{"compound": "In2NiSc5", "space_group": "Pbam", "method": "ML-r²SCAN", "reflectance at a wavelength of 633 nm [%]": 52}
{"compound": "ScZnS2", "space_group": "R3m", "method": "ML-r²SCAN", "reflectance at a wavelength of 633 nm [%]": 20}
{"compound": "La2Pa2Si4Sn3Rh5", "space_group": "Pmma", "method": "ML-r²SCAN", "reflectance at a wavelength of 633 nm [%]": 50}
{"compound": "Mn2In7Y3", "space_group": "R-3m", "method": "ML-r²SCAN", "reflectance at a wavelength of 633 nm [%]": 59}
{"compound": "IrMo2Cu9", "space_group": "C222_1", "method": "ML-r²SCAN", "reflectance at a wavelength of 633 nm [%]": 64}
{"compound": "GaSc3", "space_group": "Imm2", "method": "ML-r²SCAN", "reflectance at a wavelength of 633 nm [%]": 52}
{"compound": "ZnCo2Sc8", "space_group": "C2/m", "method": "ML-r²SCAN", "reflectance at a wavelength of 633 nm [%]": 52}
{"compound": "Ba3Fe6Co6Rh", "space_group": "I4mm", "method": "ML-r²SCAN", "reflectance at a wavelength of 633 nm [%]": 53}